Estimated by a model fitted to DFT

compound; space group; system; method; result
polar orthorhombic HfO2; Pca21; complex of La on the Hf site and interstitial Fe; ML-estimated HSE06; binding energy (positive if they attract) (La_Hf(-1) + Fe_i(+3) → La_Hf–Fe_i(+2)) 0.81 eV
diamond cubic Si; Fd-3m; Li_i interstitial beside interstitial chromium; ML-estimated HSE06; binding energy, neutral complex from neutral partners 0.34 eV
CdTe; F-43m; interstitially diffusing N in the 0 charge state, zinc-blende; ML-predicted r2SCAN; migration energy 0.77 eV
GaN; P63mc; Ti(i)(+1), wurtzite; estimated r2SCAN; activation energy for migration 1.85 eV